| formula | symmetry | case | functional | remark | result |
|---|---|---|---|---|---|
| Ba3 Ca1 Co2 O8 | P3̄m1, no. 164 | - | ML-r2SCAN+U | - | shear modulus 36.3 GPa |
| Tl(0001) bonded to ZrO2-terminated BaZrO₃(001) (cubic perovskite type) | - | - | ML-r2SCAN+rVV10 | this method failed a lab check | work of separation 0.59 J/m² |
| Ba3 O9 Sc4 | P6₃/m, no. 176 | migration of the oxygen interstitial, ion charge: -2, path: the easiest | ML-r2SCAN on a learned potential's paths | - | migration barrier 1.15 eV |
| F15 Mn3 V3 Y1 | C2/c, no. 15 | (201̄) surface plane | ML-r2SCAN+U | - | ionization potential 4.48 eV |
| Cu24 Nb5 Pt1 Sc6 | P4̄m2, no. 115 | (103) surface plane | ML-GGA-PBEsol | - | surface energy 1.97 J/m² |
| CuPd(110) on OsO2(110) (rutile structure) | - | - | ML-r2SCAN+rVV10 | this method failed a lab check | work of separation 1.97 J/m² |
| amorphous Zn₀.₈₅Zr₀.₁₅O₁.₁₅ | - | - | ML-r2SCAN with HSE06's shift | a learned potential made the glass; this method failed a lab check | estimated Tauc gap 2.82 eV |
| Fe1 Mn3 Pt6 | Cm, no. 8 | (100) surface plane | ML-r²SCAN | - | work function 4.53 eV |
| β-Al₀.₇₅Ga₁.₂₅O₃/β-Al₀.₂₅In₀.₂₅Ga₁.₅O₃ heterojunction, (2̄01) orientation, at the in-plane lattice constant of β-AlGaO₃ | - | - | an ML model of a dielectric-dependent hybrid+SOC | this method failed a lab check | electron barrier from the first layer into the second -0.57 eV |
| Hf1 N6 Nb2 Ti1 | P2₁, no. 4 | - | ML-r²SCAN | - | electronic permittivity 12.7 |
| Cs4 O10 Pa3 | I4/mmm, no. 139 | - | ML-r²SCAN | without LO-TO splitting | highest zone-center phonon frequency 614 cm⁻¹ |
| Sc4Nb4F27 | I4/mmm | neutral Sc vacancy, Sc-rich | ML-r²SCAN | - | formation energy 5.72 eV |
| Zr3TaSi4 | Cmmm | - | ML-r2SCAN, from the Fermi surface | - | mean plasma frequency 4.24 eV |
| ML MoSSe (S side down) supported on Ti(0001) | - | - | ML-r2SCAN+rVV10 with HSE06 band edges | this method failed a lab check | electron barrier 0.80 eV |
| Ca8 Ge15 Hg1 O40 | P1, no. 1 | - | ML-r²SCAN | - | mean electron effective mass 3.8 electron masses |
| amorphous Zr52Si26N16Ni6 | - | - | ML-r²SCAN | a learned potential made the glass | density 5.93 g/cm³ |